Values estimated by a neural network for materials that may not exist (not simulated directly)

When the 4H-SiC(0001)/Zr3Ga2 interface is calculated with ML-r²SCAN with HSE06 band edges (remark: this method failed a lab check), the Schottky barrier height for electrons is 0.91 eV. We ran ML-r²SCAN+rVV10 on BaB2Te2S6 (P-1) and found that its K0 is 19.7 GPa.